AlSb(110)–VGe₂ interface; ML-DFT (r2SCAN); interfacial energy γ: 1.10 J/m2